Estimated by a model fitted to DFT

Q: What does ML-HSE06 give for a pair made of Si-site Be and Si-site Ga in 3C-SiC [F-43m]?
A: The pair binding energy (> 0 is attractive) for neutral pair from neutral constituents is 0.24 eV.